{"formula": "monoclinic Na3Hg2IrO6 (001) surface", "sg": "C2/m", "xc": "ML-r2SCAN", "workfunction [eV]": 3.49}
{"formula": "BaRe3Ni2Pd9", "sg": "C222", "case": "(001) surface", "xc": "ML-r2SCAN+rVV10", "workfunction [eV]": 2.58}
{"formula": "tetragonal MgTi2W (100) surface", "sg": "P4/mmm", "xc": "ML-r2SCAN", "workfunction [eV]": 3.51}
{"formula": "monoclinic CoZn2Si (10-1) surface", "sg": "P21", "xc": "ML-r2SCAN", "workfunction [eV]": 4.48}
{"formula": "orthorhombic Ti2CoN (001) surface", "sg": "Cmcm", "xc": "ML-r2SCAN", "workfunction [eV]": 3.79}
{"formula": "tetragonal Cu3Pd4 (001) surface", "sg": "I4/mmm", "xc": "ML-RPBE", "workfunction [eV]": 4.80}
{"formula": "ScAl5Sn", "sg": "P4/mmm", "case": "(101) surface", "xc": "ML-r2SCAN", "workfunction [eV]": 4.03}
{"formula": "ZrFe2", "sg": "P63/mmc", "case": "(10-12) surface", "xc": "ML-r2SCAN", "workfunction [eV]": 3.59}